Approximate values from a learned model for known or invented materials:

I-42m Cu2ZnGeS4(001)/R-3m RbTbS2(0001) interface
functional: ML-r²SCAN+rVV10 with HSE06 band edges
remark: 4f levels left out
band offset VBM(Cu2ZnGeS4) − VBM(RbTbS2): -1.04 eV

Ba5Ge4Sb6Pd8 (P-6m2)
functional: ML-r²SCAN+rVV10, from the Fermi surface
average plasma frequency ωp: 3.35 eV